Estimates, from a fitted model

For each compound: ML-estimated enthalpy of formation [eV/atom]; ML-estimated Young's modulus [gigapascals]; ML-estimated thermal conductivity k [W/(m K)]; ML-estimated Debye temperature θ_D [K]
EuPrO<sub>3</sub> = -3.6 160 3.49 369
SrAuAsF<sub>10</sub> = -2.4 24.0 0.90 188
SiSO<sub>4</sub> = -2.1 59 5.4 429
zinc hexafluorogermanate = -2.7 67 4.56 370
AgHBr<sub>2</sub> = -0.45 14.5 0.51 122
DyOF = -4.2 188 5.1 403
Te2Pb = -0.25 45.7 0.92 152
AlSn<sub>2</sub> = -0.05 66 39.2 239